Neural-network predictions (not first-principles results):

With ML-r2SCAN+U, we obtain for Ba3PbU2O9 (Fmm2) a mean electron effective mass of 10.8 m_e.